Machine-learning estimates, not calculations

formula & symmetry & case & theory & remark & result \\
\hline
monoclinic Ga$_{2}$O$_{3}$ & - & lanthanum-calcium pair ($\mathrm{La_{Ga}}$–$\mathrm{Ca_{Ga}}$) & ML-predicted HSE & shallow levels aren't counted & transition level below conduction band (+1/0) 3.59 eV \\
zincblende SiGe & - & vanadium in an interstitial position next to oxygen in an interstitial position, ordered arrangement of the alloy atoms & ML-HSE & - & binding energy (positive if they attract) (between neutral defects) 0.57 eV \\
4H-SiC & P63mc & F on C's site next to In on Si's site & ML-predicted HSE & - & binding energy (positive if they attract) (F_C(0) + In_Si(-1) → F_C–In_Si(-1)) 1.49 eV \\
wurtzite GaN & P6$_{3}$mc & gallium-lutetium pair ($\mathrm{Ga_{i}}$–$\mathrm{Lu_{Ga}}$) & ML-estimated HSE & shallow levels aren't counted & transition level above valence band (+1/-1) 3.08 eV \\
alpha-quartz GeO$_{2}$ & P3$_{1}$21 & tungsten-hafnium pair ($\mathrm{W_{Ge}}$–$\mathrm{Hf_{Ge}}$) & ML-estimated HSE & - & binding energy (positive if they attract) (Hf_Ge(0) + W_Ge(+1) → Hf_Ge–W_Ge(+1)) 0.29 eV \\
alpha-quartz SiO2 & P3221 & P on Si's site next to interstitial K & ML-predicted HSE & - & binding energy (positive if they attract) (P_Si(-1) + K_i(+1) → P_Si–K_i(0)) 2.17 eV \\
zincblende CdTe & - & tungsten–vacancy pair moving on the cadmium sublattice, -3 charge state & surrogate r²SCAN & - & migration barrier 1.48 eV \\
monoclinic HfO$_{2}$ & P2$_{1}$/c & sodium-silicon pair ($\mathrm{Na_{i}}$–$\mathrm{Si_{O}}$) & surrogate HSE & shallow levels aren't counted & transition level above valence band (+1/0) 3.12 eV \\
HfZrO$_{4}$ & Pc & zinc-tungsten pair ($\mathrm{Zn_{Hf}}$–$\mathrm{W_{Hf}}$), ordered arrangement of the alloy atoms & estimated HSE & shallow levels aren't counted & transition level above valence band (-2/-3) 4.98 eV \\
ZnTe & F-43m & H migration by the interstitial mechanism, zinc-blende, charge -1 & ML-r²SCAN & - & migration barrier 0.81 eV \\
wurtzite AlN & - & carbon-beryllium pair ($\mathrm{C_{i}}$–$\mathrm{Be_{Al}}$) & ML-estimated HSE & shallow levels aren't counted & transition level below conduction band (-1/-2) 0.97 eV \\
m-ZrO$_{2}$ & - & tungsten-strontium pair ($\mathrm{W_{Zr}}$–$\mathrm{Sr_{Zr}}$) & ML-HSE & - & binding energy (positive if they attract) (between neutral defects) 4.99 eV \\
MgO & Fm-3m & C migration by the interstitial mechanism, rock-salt, charge -2 & ML-predicted HSE & - & migration barrier 2.23 eV \\
fluorite CaF$_{2}$ & - & lithium-silver pair ($\mathrm{Li_{Ca}}$–$\mathrm{Ag_{Ca}}$) & surrogate HSE & - & binding energy (positive if they attract) (Ag_Ca(-1) + Li_Ca(-1) → Ag_Ca–Li_Ca(-2)) -0.14 eV \\
cubic AlAs & - & vacancy-zirconium pair ($\mathrm{Vac_{As}}$–$\mathrm{Zr_{Al}}$) & ML-HSE & shallow levels aren't counted & transition level below conduction band (+1/0) 1.28 eV \\
Y2O3 & Ia-3 & Lu migration by the interstitial mechanism, bixbyite, charge +3 & ML-r²SCAN & - & migration barrier 1.93 eV \\
GaSb & F-43m & Pt migration by the interstitial mechanism, zinc-blende, charge 0 & surrogate r²SCAN & - & migration barrier 0.51 eV \\
bixbyite In$_{2}$O$_{3}$ & Ia$\bar{3}$ & titanium-phosphorus pair ($\mathrm{Ti_{In}}$–$\mathrm{P_{In}}$) & surrogate HSE & - & binding energy (positive if they attract) (Fermi level at the host's own trapped hole's level) -0.13 eV \\
θ-Al$_{2}$O$_{3}$ & C2/m & phosphorus-fluorine pair ($\mathrm{P_{Al}}$–$\mathrm{F_{O}}$) & ML-estimated HSE & shallow levels aren't counted & transition level above valence band (+3/+1) 3.32 eV \\
rutile TiO2 & P42/mnm & Hf on Ti's site next to Zr on Ti's site & ML-HSE & - & binding energy (positive if they attract) (Fermi level at mid-gap) -0.09 eV \\
diamond cubic Si & - & vanadium in an interstitial position next to sulfur at a substitutional site & ML-HSE & shallow levels aren't counted & transition level above valence band (+1/0) 0.92 eV \\
C & Fd$\bar{3}$m & fluorine-magnesium pair ($\mathrm{F_{i}}$–$\mathrm{Mg_{C}}$) & ML-estimated HSE & shallow levels aren't counted & transition level below conduction band (0/-1) 3.45 eV \\
diamond-cubic Ge & Fd$\bar{3}$m & oxygen-gallium pair ($\mathrm{O_{i}}$–$\mathrm{Ga_{Ge}}$) & ML-estimated HSE & - & binding energy (positive if they attract) (Fermi level at the conduction band's bottom) 0.12 eV \\
zincblende ZnS & F$\bar{4}$3m & oxygen-tin pair ($\mathrm{O_{i}}$–$\mathrm{Sn_{Zn}}$) & ML-estimated HSE & - & binding energy (positive if they attract) (between neutral defects) 2.25 eV \\